At the ML-DFT (r2SCAN) level, MgHfAu4 (P4/mmm) shows a bulk modulus of 136 GPa.

According to ML-r2SCAN+rVV10, Cs2MnSnSe4 (Fddd) has a bulk modulus of 16.8 GPa.

At the ML-DFT (r2SCAN) level, YCo2Sn2 (P21/m) shows a bulk modulus of 90 GPa.

At the ML-DFT (r2SCAN) level, GdYP2Os2O2 (P4/nmm) shows a bulk modulus of 129 GPa.